Estimates for ideal, clean interfaces

When I41/a ZrGeO4(112) on Cmcm BaZnOS(110) is calculated with ML-estimated r²SCAN+rVV10, the work of separation W_sep is 1.54 J/m².
We ran ML-estimated r²SCAN+rVV10 on R-3m B13C2(0001) on Pnma NdGaO3(110) (remark: this method failed a lab check: work of separation) and found that its work of separation W_sep is 3.38 J/m².
When the cubic CsPbF3(100)/tetragonal TbAsO4(110) interface is calculated with ML-estimated r²SCAN+rVV10, the work of separation W_sep is 0.76 J/m².
When the tetragonal GeO2(101)/trigonal PbSb2O6(11-20) interface is calculated with ML-estimated r²SCAN+rVV10, the work of separation W_sep is 1.23 J/m².
When the monoclinic CuAl(001)/trigonal La2O2Se(0001) interface is calculated with ML-estimated r²SCAN+rVV10 (remark: this method failed a lab check: work of separation), the work of separation W_sep is 1.28 J/m².
We ran ML-estimated r²SCAN+rVV10 on the tetragonal Pd4S(100)/cubic LuRh2(110) interface and found that its work of separation W_sep is 3.7 J/m².
We ran ML-estimated r²SCAN+rVV10 on the tetragonal Mo5Si3(110)/rhombohedral LiPb(01-12) interface and found that its work of separation W_sep is 1.98 J/m².
We ran ML-estimated r²SCAN+rVV10 on the hexagonal Ti2AlC(0001)/tetragonal TmOI(001) interface (remark: this method failed a lab check: work of separation) and found that its work of separation W_sep is 1.09 J/m².
We ran ML-estimated r²SCAN+rVV10 on Hf(0001) bonded to rhombohedral perovskite-structured LaAlO3(10−14) (remark: this method failed a lab check: a work of adhesion's change between two substrates) and found that its work of separation W_sep is 2.4 J/m².
When P63/mmc AuSn(10-10) on R-3 CrBr3(0001) is calculated with ML-estimated r²SCAN+rVV10 (remark: this method failed a lab check: work of separation), the work of separation W_sep is 0.32 J/m².
We ran ML-estimated r²SCAN+rVV10 on R-3m Y2C(0001) on P63/mmc Cd(10-10) and found that its work of separation W_sep is 2.07 J/m².
When the cubic Gd2O3(110)/tetragonal Ga2AsP(112) [zincblende (110)] interface is calculated with ML-estimated r²SCAN+rVV10, the work of separation W_sep is 1.27 J/m².